Approximate values: calculated results with some random noise added.

We consider Al migration by the vacancy mechanism in Ti (P63/mmc, hcp, on Ti's site, paired with a vacancy of Ti), for which the approximate DFT (r2SCAN) upper bound on the 3D migration barrier is about 1.11 eV.
Within approximate DFT (r2SCAN), the upper bound on the 3D migration barrier for interstitial Ar (Ar$_\text{i}$) diffusion in ordered crystalline GaInO$_4$Zn (net charge 0) comes to 3.77 eV.
We consider vacancy-mediated N diffusion on the O sublattice in β-Ga$_2$O$_3$ (singly negative), for which the approximate DFT (r2SCAN) upper-bound migration barrier for 2D percolation within the (0 0 1) plane is about 4.1 eV.
For the upper bound on the 3D migration barrier for interstitial Cl (Cl$_\text{i}$) diffusion in β-Ga$_2$O$_3$ (singly negative), the approximate DFT (r2SCAN) value is 2.47 eV.
This section concerns H migration by the interstitial mechanism in YOF (R-3m, rhombohedral, charge +1), whose upper bound on the 3D migration barrier in approximate DFT (r2SCAN) is about 1.51 eV.
Checked the approximate DFT (r2SCAN) upper-bound migration barrier for 2D percolation within the (2 0 -1) plane for As migration by the interstitial mechanism in Al2O3 (C2/m, θ-phase, charge -1) and got about 3.48 eV.
The approximate DFT (r2SCAN) upper bound on the 3D migration barrier for interstitial Sn (Sn$_\text{i}$) diffusion in β-Ga$_2$O$_3$ (net charge +4) (remark: r2SCAN's barrier changed by +0.36 eV from the smaller supercell to the larger, so it may not be converged in the cell's size; In r2SCAN a form with the displaced host atom further from the guest, or the host further rearranged, lies up to 0.5 eV below the lowest compact form) is about 2.18 eV.
In the case of In migration by the interstitial mechanism in SnO2 (P42/mnm, rutile, charge +3), the upper bound on the 3D migration barrier from approximate DFT (r2SCAN) is 1.88 eV.
